Machine-learning estimates, not calculations

With ML-r2SCAN+rVV10, we obtain for orthorhombic CuTe(001) on an orthorhombic CaTi2O4(010) substrate a work per unit area to separate the interface into two free surfaces of 0.93 J/m^2.
With ML-r2SCAN+rVV10, we obtain for orthorhombic AlGaN2(110) [wurtzite (10-10)] on a rhombohedral RbSmS2(10-11) substrate a work per unit area to separate the interface into two free surfaces of 0.81 J/m^2.